Within ML-r²SCAN+rVV10, C19H16N2(1-11) surface (space group P-1) is found to have a specific surface energy of 0.11 J m-2.
The (011) surface of Y2WO6 (space group P212121) was studied in ML-r²SCAN, where its specific surface energy equals 1.14 J m-2.
Ba2RhPt2(105) surface (space group I4/mmm) was studied in ML-GGA-PBEsol, where its specific surface energy equals 0.69 J m-2.
Within ML-r²SCAN, Ni5Pt3(21-30) surface (space group P6_3/mcm) is found to have a specific surface energy of 1.99 J m-2.
Lu3Mo2GeC4(10-12) surface (space group P6_3/mmc) was studied in ML-GGA-PBEsol, where its specific surface energy equals 1.99 J m-2.
Within ML-r²SCAN, Ag6SnBi(0001) surface (space group P-6m2) is found to have a specific surface energy of 0.61 J m-2.
Mg3ZrO5(01-2) surface (space group P-1) was studied in ML-r²SCAN, where its specific surface energy equals 1.09 J m-2.
Sc6Au5Pt(100) surface (space group Cmmm) was studied in ML-r²SCAN, where its specific surface energy equals 1.28 J m-2.